Neural-network predictions for real and hypothetical materials (not calculations).

| crystal | space group | theory | optical dielectric constant |
|---|---|---|---|
| Al2 Ba1 Bi2 O7 | #155 | ML-HSE06 | 3.2 |
| delta1-LiZnPO<sub>4</sub> | - | ML-r2SCAN | 2.6 |
| NaFeSiBO6 | P21 | ML-r2SCANh | 4.4 |
| Ba2 Ca1 F1 O5 Sb1 | #5 | ML-HSE06 | 3.4 |